According to ML-r2SCAN, the HfCa$_3$Ge$_2$O$_9$ (10-13) surface (space group P-3m1) has an ionization potential of 6.36 eV.
According to ML-r2SCAN, the AlHg$_2$AsS$_2$ (11-20) surface (space group P3m1) has an ionization potential of 5.60 eV.
According to ML-r2SCAN, the Sn$_2$Rb$_5$TeS$_6$ (112) surface (space group I-4m2) has an ionization potential of 3.65 eV.
According to ML-r2SCAN, the SnNa$_2$SeS$_2$ (110) surface (space group Cmc2$_1$) has an ionization potential of 5.68 eV.
According to ML-r2SCAN+rVV10, the (101) surface of Ba4Pd2BiSb (space group P4/mmm) has an ionization potential of 2.79 eV.
At the ML-r2SCAN+rVV10 level, a (111)-oriented surface of InClF₂ (space group C2/m, monoclinic) shows an ionization potential of 8.54 eV.
According to ML-r2SCAN+rVV10, the BiSI (101) surface (space group Pnma) has an ionization potential of 6.28 eV.
According to ML-r2SCAN, the ScGeSe$_3$ (10-11) surface (space group P-31m) has an ionization potential of 5.89 eV.
According to ML-r2SCAN+rVV10, the KGeNbO$_5$ (010) surface (space group P-1) has an ionization potential of 5.64 eV.
At the ML-r2SCAN level, the (10-11) surface of Na6PuO6 (space group R-3) shows an ionization potential of 2.94 eV.
At the ML-r2SCAN level, the (31-1) surface of Ba3Y2UO9 (space group C2/m) shows an ionization potential of 5.08 eV.
According to ML-r2SCAN+rVV10, the SnMg$_2$P$_2$Te (116) surface (space group I-4m2) has an ionization potential of 5.52 eV.
According to ML-r2SCAN, the (100) surface of CsPbIBr2 (space group Pmma) has an ionization potential of 5.99 eV.
According to ML-r2SCAN, the Ni$_3$Mg$_7$O$_{10}$ (100) surface (space group Fdd2) has an ionization potential of 4.51 eV.
At the ML-r2SCAN+rVV10 level, the SrLiAs (10-11) surface (space group P6$_3$/mmc) shows an ionization potential of 2.84 eV.
At the ML-r2SCAN+rVV10 level, the AlLi$_8$As$_9$ (100) surface (space group I-4m2) shows an ionization potential of 4.15 eV.
According to ML-r2SCAN+rVV10, the (11-20) surface of CaAlSnCl (space group P3m1) has an ionization potential of 4.18 eV.
At the ML-r2SCAN+rVV10 level, the (223) surface of K2UTe2Se (space group C2/m) shows an ionization potential of 3.95 eV.
At the ML-r2SCAN+rVV10 level, the (010) surface of HoLuO3 (space group Pnma) (remark: 4f levels left out) shows an ionization potential of 5.10 eV.
According to ML-r2SCAN+U, the FeCuO$_3$ (100) surface (space group Pnma) has an ionization potential of 6.60 eV.
At the ML-r2SCAN+rVV10 level, the Cu$_6$DyNaO$_8$ (10-12) surface (space group P6$_3$/m) (remark: 4f levels left out) shows an ionization potential of 4.92 eV.
At the ML-r2SCAN+U level, the (111) surface of Cr3Sb5O16 (space group Cc) shows an ionization potential of 6.12 eV.
At the ML-PBEsol level, the AlRbO$_2$ (0001) surface (space group R-3m) shows an ionization potential of 1.79 eV.
At the ML-r2SCAN level, the PtKRb (11-24) surface (space group P6$_3$/mmc) shows an ionization potential of 2.42 eV.